Predictions of a model fitted to DFT for real and hypothetical materials.

[an ML model of a dielectric-dependent hybrid + spin-orbit coupling] Ba0.5Sr0.5Zr0.25Ti0.75O3/KSbO3 on AgTaO3(001) (remark: this method failed a lab check): ΔEv (Ba0.5Sr0.5Zr0.25Ti0.75O3 relative to KSbO3) = 0.5 eV
[an ML model of a dielectric-dependent hybrid + spin-orbit coupling] β-Ga1.5In0.5O3/β-Al0.75In0.5Ga0.75O3 heterojunction, coherently strained to (010)-oriented β-Ga2O3 (remark: this method failed a lab check): ΔEv (β-In0.5Ga1.5O3 relative to β-Al0.75In0.5Ga0.75O3) = 0.0 eV
[an ML model of a dielectric-dependent hybrid + spin-orbit coupling] Ca0.5Sr0.5SnO3/KNbO3 heterojunction, coherently strained to (001)-oriented BaSnO3 (remark: this method failed a lab check): ΔEv (Sr0.5Ca0.5SnO3 relative to KNbO3) = -0.8 eV
[an ML model of a dielectric-dependent hybrid + spin-orbit coupling] β-Al0.75In0.25GaO3/β-Al1.5In0.5O3 on β-Al0.5Ga1.5O3(010) (remark: this method failed a lab check): ΔEv (β-Al0.75In0.25GaO3 relative to β-Al1.5In0.5O3) = 0.3 eV
[an ML model of a dielectric-dependent hybrid + spin-orbit coupling] K0.5Na0.5Ta0.25Nb0.75O3/Ca0.5Sr0.5ZrO3 heterojunction, coherently strained to (001)-oriented NdGaO3 (remark: this method failed a lab check): ΔEv (K0.5Na0.5Ta0.25Nb0.75O3 relative to Sr0.5Ca0.5ZrO3) = 0.3 eV
[an ML model of a dielectric-dependent hybrid + spin-orbit coupling] Ag0.5K0.5NbO3/PbGe0.75Hf0.25O3 heterojunction, coherently strained to (001)-oriented LaScO3 (remark: this method failed a lab check): ΔEv (K0.5Ag0.5NbO3 relative to PbHf0.25Ge0.75O3) = -0.4 eV
[an ML model of a dielectric-dependent hybrid + spin-orbit coupling] β-Al1.25In0.5Ga0.25O3/β-In0.5Al1.5O3 heterojunction, coherently strained to (001)-oriented β-Ga2O3 (remark: this method failed a lab check): ΔEv (β-Al1.25In0.5Ga0.25O3 relative to β-Al1.5In0.5O3) = 0.1 eV
[an ML model of a dielectric-dependent hybrid + spin-orbit coupling] BaTi0.5Hf0.5O3/SrHfO3 heterojunction, coherently strained to (001)-oriented BiIn0.75Lu0.25O3 (remark: this method failed a lab check): ΔEv (BaHf0.5Ti0.5O3 relative to SrHfO3) = 0.5 eV
[an ML model of a dielectric-dependent hybrid + spin-orbit coupling] β-In2O3/β-Ga0.5Al1.5O3 heterojunction, coherently strained to (−201)-oriented β-AlGaO3 (remark: this method failed a lab check): ΔEv (β-In2O3 relative to β-Al1.5Ga0.5O3) = 1.1 eV
[an ML model of a dielectric-dependent hybrid + spin-orbit coupling] β-AlGa0.75In0.25O3/β-In0.5Al0.5GaO3 heterojunction, coherently strained to (001)-oriented β-AlIn0.5Ga0.5O3 (remark: this method failed a lab check): ΔEv (β-AlIn0.25Ga0.75O3 relative to β-Al0.5In0.5GaO3) = -0.3 eV
[an ML model of a dielectric-dependent hybrid + spin-orbit coupling] PbTiO3/SrSn0.5Hf0.5O3 heterojunction, coherently strained to (001)-oriented GdScO3 (remark: this method failed a lab check): ΔEv (PbTiO3 relative to SrHf0.5Sn0.5O3) = 1.8 eV
[an ML model of a dielectric-dependent hybrid + spin-orbit coupling] Bi0.5Y0.5ScO3/YScO3 heterojunction, coherently strained to (001)-oriented LSAT (remark: this method failed a lab check): ΔEv (Y0.5Bi0.5ScO3 relative to YScO3) = 1.1 eV
[an ML model of a dielectric-dependent hybrid + spin-orbit coupling] β-Al0.75In0.5Ga0.75O3/β-AlGaO3 heterojunction, coherently strained to (010)-oriented β-Al0.25Ga1.75O3 (remark: this method failed a lab check): ΔEv (β-Al0.75In0.5Ga0.75O3 relative to β-AlGaO3) = 0.1 eV
[an ML model of a dielectric-dependent hybrid + spin-orbit coupling] KNbO3/KTa0.75Nb0.25O3 on LaAl0.75Y0.25O3(001) (remark: this method failed a lab check): ΔEv (KNbO3 relative to KTa0.75Nb0.25O3) = 0.2 eV
[an ML model of a dielectric-dependent hybrid + spin-orbit coupling] β-In0.5Al0.5GaO3/β-Al0.5In0.25Ga1.25O3 heterojunction, coherently strained to (001)-oriented β-Al0.5In0.5GaO3 (remark: this method failed a lab check): ΔEv (β-Al0.5In0.5GaO3 relative to β-Al0.5In0.25Ga1.25O3) = 0.1 eV
[an ML model of a dielectric-dependent hybrid + spin-orbit coupling] KTaO3/LaAlO3 heterojunction, coherently strained to (001)-oriented CaZr0.5Hf0.5O3 (remark: this method failed a lab check): ΔEv (KTaO3 relative to LaAlO3) = -0.1 eV
[an ML model of a dielectric-dependent hybrid + spin-orbit coupling] PbGe0.5Ti0.5O3/KNb0.5Ta0.5O3 heterojunction, coherently strained to (001)-oriented SrTiO3 (remark: this method failed a lab check): ΔEv (PbTi0.5Ge0.5O3 relative to KTa0.5Nb0.5O3) = 1.0 eV
[an ML model of a dielectric-dependent hybrid + spin-orbit coupling] Y0.5La0.5ScO3/PbTi0.5Hf0.5O3 heterojunction, coherently strained to (001)-oriented SrTiO3 (remark: this method failed a lab check): ΔEv (La0.5Y0.5ScO3 relative to PbHf0.5Ti0.5O3) = -1.0 eV
[an ML model of a dielectric-dependent hybrid + spin-orbit coupling] AgTaO3/Sr0.5Ba0.5GeO3 heterojunction, coherently strained to (001)-oriented NdGaO3 (remark: this method failed a lab check): ΔEv (AgTaO3 relative to Ba0.5Sr0.5GeO3) = 0.4 eV
[an ML model of a dielectric-dependent hybrid + spin-orbit coupling] β-Ga1.5Al0.5O3/β-AlGa0.5In0.5O3 heterojunction, coherently strained to (010)-oriented β-Al0.75Ga1.25O3 (remark: this method failed a lab check): ΔEv (β-Al0.5Ga1.5O3 relative to β-AlIn0.5Ga0.5O3) = 0.1 eV
[an ML model of a dielectric-dependent hybrid + spin-orbit coupling] Ba0.5Ca0.5Zr0.25Sn0.75O3/SrHf0.5Zr0.5O3 heterojunction, coherently strained to (001)-oriented SrZr0.5Hf0.5O3 (remark: this method failed a lab check): ΔEv (Ba0.5Ca0.5Zr0.25Sn0.75O3 relative to SrZr0.5Hf0.5O3) = -0.1 eV
[an ML model of a dielectric-dependent hybrid + spin-orbit coupling] AgTaO3/BaSnO3 heterojunction, coherently strained to (001)-oriented BiAl0.75Ga0.25O3 (remark: this method failed a lab check): ΔEv (AgTaO3 relative to BaSnO3) = 1.3 eV
[an ML model of a dielectric-dependent hybrid + spin-orbit coupling] CaTi0.25Zr0.75O3/SrSn0.5Hf0.5O3 heterojunction, coherently strained to (001)-oriented CaHfO3 (remark: this method failed a lab check): ΔEv (CaZr0.75Ti0.25O3 relative to SrHf0.5Sn0.5O3) = 0.4 eV
[an ML model of a dielectric-dependent hybrid + spin-orbit coupling] β-In0.5Al1.5O3/β-Al0.5In0.25Ga1.25O3 heterojunction, coherently strained to (001)-oriented β-Ga2O3 (remark: this method failed a lab check): ΔEv (β-Al1.5In0.5O3 relative to β-Al0.5In0.25Ga1.25O3) = -0.3 eV
[an ML model of a dielectric-dependent hybrid + spin-orbit coupling] KTaO3/BaSnO3 heterojunction, coherently strained to (001)-oriented GdScO3 (remark: this method failed a lab check): ΔEv (KTaO3 relative to BaSnO3) = 0.3 eV
[an ML model of a dielectric-dependent hybrid + spin-orbit coupling] β-Ga1.5In0.5O3/β-In0.5Al1.5O3 heterojunction, coherently strained to (010)-oriented β-In0.25Ga1.75O3 (remark: this method failed a lab check): ΔEv (β-In0.5Ga1.5O3 relative to β-Al1.5In0.5O3) = 0.2 eV
[an ML model of a dielectric-dependent hybrid + spin-orbit coupling] Ag0.5K0.5TaO3/LaSc0.5Ga0.5O3 heterojunction, coherently strained to (001)-oriented SrTiO3 (remark: this method failed a lab check): ΔEv (K0.5Ag0.5TaO3 relative to LaGa0.5Sc0.5O3) = 0.3 eV
[an ML model of a dielectric-dependent hybrid + spin-orbit coupling] LaY0.5Al0.5O3/SrSn0.75Ti0.25O3 heterojunction, coherently strained to (001)-oriented PbSnO3 (remark: this method failed a lab check): ΔEv (LaAl0.5Y0.5O3 relative to SrTi0.25Sn0.75O3) = 0.3 eV
[an ML model of a dielectric-dependent hybrid + spin-orbit coupling] β-Ga1.5Al0.5O3/β-Ga0.75Al1.25O3 heterojunction, coherently strained to (−201)-oriented β-Ga2O3 (remark: this method failed a lab check): ΔEv (β-Al0.5Ga1.5O3 relative to β-Al1.25Ga0.75O3) = 0.2 eV
[an ML model of a dielectric-dependent hybrid + spin-orbit coupling] AgNbO3/LaIn0.75Sc0.25O3 heterojunction, coherently strained to (001)-oriented PbZr0.5Ti0.5O3 (remark: this method failed a lab check): ΔEv (AgNbO3 relative to LaSc0.25In0.75O3) = 0.7 eV
[an ML model of a dielectric-dependent hybrid + spin-orbit coupling] β-In0.25Al0.75GaO3/β-Al1.25In0.5Ga0.25O3 heterojunction, coherently strained to (001)-oriented β-Al0.75In0.25GaO3 (remark: this method failed a lab check): ΔEv (β-Al0.75In0.25GaO3 relative to β-Al1.25In0.5Ga0.25O3) = 0.1 eV
[an ML model of a dielectric-dependent hybrid + spin-orbit coupling] SrHfO3/BaSnO3 heterojunction, coherently strained to (001)-oriented GdScO3 (remark: this method failed a lab check): ΔEv (SrHfO3 relative to BaSnO3) = 0.3 eV